Estimates, from a fitted model

# ML-estimated heat of formation [eV/atom]; ML-estimated Young's modulus [GPa]; ML-estimated thermal conductivity [W m⁻¹ K⁻¹]
LuO3Yb is -3.84 200 4.17
Co6Li23 is 0.06 19 35.1
LiS3O6F is -1.54 23 1.48
AlPdRh₂ is -0.58 210 51
Zr₀.₀₅Sc₀.₉₅F₃.₁ is -4.23 110 7.6
MoLi₂Se₄ is -0.78 20 2.26
Rb2NaErBr6 is -2.11 22 0.63
LaAsSe4 is -0.98 42 1.10
Pd₃La₄ is -0.76 39 2.06
ZnCrO₄ is -1.72 100 3.52
phosphane is 0.02 10 5.7
CoLa₂CaO₅ is -3.08 150 2.10
copper(II) iodide is -0.23 23 1.48
Na₇Si₂ is -0.08 22 1.28
NiGa₂ is -0.34 120 73
CuGd₂B₄O₁₀ (P2₁/c, No. 14) is -2.90 180 4.30
Yb2S3O12 (P21/c) is -2.31 66 3.58
Na2Li4Ge5O13 is -2.13 90 3.00
Ti5Se8 is -1.30 100 1.77
CuAlNb (P6₃/mmc, No. 194) is -0.33 220 17.5
KTeAg (Pnma, No. 62) is -0.71 34 0.81
LaFeSnTe3O11 is -1.79 90 1.65
ZrMg (Cm, No. 8) is -0.04 80 24.2
GaTbKH₇ is -0.31 52 2.07
AlNd₃O₅.₈₂S₀.₁₈ is -3.69 150 2.47
La4Si3 is -0.75 76 1.19
FeErS₃ is -1.45 100 1.71
ClH₂KO is -1.50 23 1.43
L12 Pt₃Pd is -0.01 170 61
YbKCl₄ is -2.49 26 1.16
LiAgO (I4/mmm) is -1.09 60 2.95
ErAgO₂ is -2.52 100 5.8